Estimates for ideal, clean interfaces

According to estimated r²SCAN+rVV10, HfIr₃(111) on V₂AlC(0001) has a W_sep of 6.59 J/m². According to estimated r²SCAN+rVV10, SrMoO₄(001) on AlGa₃N₄(010) [wurtzite (11-20)] has a W_sep of 1.66 J/m². According to estimated r²SCAN+rVV10, YCu₅(101̄0) on SrCaGe(001) (remark: this method failed a lab check: work of separation) has a W_sep of 1.7 J/m². According to estimated r²SCAN+rVV10, ZrSi(010) on YCuS₂(100) (remark: this method failed a lab check: work of separation) has a W_sep of 0.89 J/m². At the estimated r²SCAN+rVV10 level, Ag(111) deposited on Al₂SiO₅(001) (remark: this method failed a lab check: a work of adhesion's change between two substrates) shows a W_sep of 0.64 J/m². According to estimated r²SCAN+rVV10, LaNi₂(110) on Ag(100) has a W_sep of 2.25 J/m². According to estimated r²SCAN+rVV10, Fm-3m Ba2MgWO6(110) on Fm-3m BaO(100) has a W_sep of 0.51 J/m². At the estimated r²SCAN+rVV10 level, NbB₂(0001) on Pt₂Si(101) shows a W_sep of 4.28 J/m². According to estimated r²SCAN+rVV10, Ce(111) deposited on PbF₂(110) (remark: this method failed a lab check: a work of adhesion's change between two substrates) has a W_sep of 2.17 J/m². According to estimated r²SCAN+rVV10, P-6m2 TaN(10-11) on P63/mmc PtSb(10-10) has a W_sep of 2.67 J/m². According to estimated r²SCAN+rVV10, P4/mbm Hf3Si2(110) on I41/amd BaCu2O2(100) (remark: this method failed a lab check: work of separation) has a W_sep of 2.99 J/m². According to estimated r²SCAN+rVV10, Zr₂Ni(211) on MgAg(100) has a W_sep of 2.57 J/m². According to estimated r²SCAN+rVV10, Li(110) deposited on WO₂(100) (remark: this method has passed no lab check, and failed one on pairs that react) has a W_sep of 1.88 J/m². According to estimated r²SCAN+rVV10, P-6m2 NbN(10-10) on P63/mmc Pt2B(10-10) has a W_sep of 2.87 J/m². At the estimated r²SCAN+rVV10 level, fcc Co(110) on ScNiBi(110) (remark: this method failed a lab check: work of separation) shows a W_sep of 2.86 J/m². At the estimated r²SCAN+rVV10 level, Dy(101̄0) on BaMg₂P₂(0001) (remark: this method failed a lab check: work of separation) shows a W_sep of 1.44 J/m². According to estimated r²SCAN+rVV10, Pnma Sb2Se3(100) on P-4m2 InGaAs2(112) [zincblende (110)] has a W_sep of 0.37 J/m². At the estimated r²SCAN+rVV10 level, HfTe₅(010) on Nb₂B₃(010) shows a W_sep of 1.68 J/m². At the estimated r²SCAN+rVV10 level, Ti₃O(101̄0) on B₆O(0001) (remark: this method failed a lab check: work of separation) shows a W_sep of 3.67 J/m². At the estimated r²SCAN+rVV10 level, Ta(110) deposited on SrMoO₃(110) (remark: this method has passed no lab check, and failed one on pairs that react) shows a W_sep of 3.02 J/m². According to estimated r²SCAN+rVV10, WN(0001) on SrAg₅(0001) has a W_sep of 3.26 J/m². At the estimated r²SCAN+rVV10 level, TaC(100) on InGaP₂(100) [zincblende (110)] (remark: this method failed a lab check: work of separation) shows a W_sep of 1.01 J/m². According to estimated r²SCAN+rVV10, Pnma Ir2Si(100) on Fm-3m PtIn2(111) has a W_sep of 2.86 J/m². At the estimated r²SCAN+rVV10 level, P63/mmc Ru(0001) on P42/nmc Nb4O5(100) shows a W_sep of 4.01 J/m². According to estimated r²SCAN+rVV10, Ibam V6Si5(110) on P42/mnm SnO2(101) (remark: this method failed a lab check: work of separation) has a W_sep of 2.95 J/m². According to estimated r²SCAN+rVV10, Pnnm FeSe2(101) on P21/c As2Se3(010) has a W_sep of 0.36 J/m². According to estimated r²SCAN+rVV10, Ca₃BiN(100) on MgAl₂O₄(110) has a W_sep of 1.45 J/m². According to estimated r²SCAN+rVV10, TbTe(100) on Si(100) (remark: this method failed a lab check: work of separation) has a W_sep of 1.31 J/m². At the estimated r²SCAN+rVV10 level, TiSb₂(101) on NbC(100) shows a W_sep of 1.31 J/m². At the estimated r²SCAN+rVV10 level, CuTe(001) on Ti₃AlN(110) shows a W_sep of 2.3 J/m². According to estimated r²SCAN+rVV10, P6/mmm ThIr5(0001) on I4/mmm Pt2Si(101) has a W_sep of 3.66 J/m². According to estimated r²SCAN+rVV10, NiAl(110) on Sc-ended ScB2(0001) (aluminium diboride structure) (remark: this method has passed no lab check, and failed one on pairs that react) has a W_sep of 3.26 J/m².